# Output of a DFT surrogate for real and hypothetical materials (not calculations)

When PaThBiO6 (space group Imm2) is calculated with ML-DFT (r2SCAN), the vibrational Helmholtz energy A_vib at 100 K is 50.0 meV per atom.
We ran ML-DFT (r2SCAN) on neutral Va_Ti in AgZnTiP3O12 (space group R3c) (at the Ti-rich extreme) and found that its ΔM_tot is 0.39 μB.
We ran ML-DFT (r2SCAN) on SrCu3Al2 (space group Pnma) and found that its ρλ along the worst axis is 30.1 ×10⁻¹⁶ Ω m².
When Ba4Al4B12Te7Se21 (space group Cc) is calculated with ML-r2SCAN+rVV10, the hole effective mass along the c axis is 1.29 m₀.
We ran ML-DFT (r2SCAN) on Mg2PtO4 (space group P4122) and found that its cohesive energy is 4.89 eV/atom.
We ran ML-DFT (r2SCAN) on Hf2Sc2Ba4O11 (space group Ima2) (at T = 300 K) and found that its constant-volume heat capacity is 2.22 MJ/(m³ K).
We ran ML-DFT (r2SCAN) on Au6Ga7 (space group R-3m) and found that its density is 11.5 g cm⁻³.
When Ba2Mg6Si9Pd7 (space group P-1) is calculated with ML-DFT (r2SCAN), the volume is 18.6 Å3/atom.